Surrogate-model predictions

We ran ML-predicted r2SCAN+rVV10 on Nb3Au(111) covered by Yb(111) and found that its work of separation per unit area is 2.75 J m⁻².

When ErMg(100) covered by Al(111) is calculated with ML-predicted r2SCAN+rVV10, the work of separation per unit area is 2.47 J m⁻².

We ran ML-predicted r2SCAN+rVV10 on Tc(10-10) covered by In(110) and found that its work of separation per unit area is 2.78 J m⁻².

We ran ML-predicted r2SCAN+rVV10 on the Pd(001)/FeB-structured TiB(101) interface (remark: this method has passed no lab check, and failed one on pairs that react) and found that its interface separation energy is 4.51 J m⁻².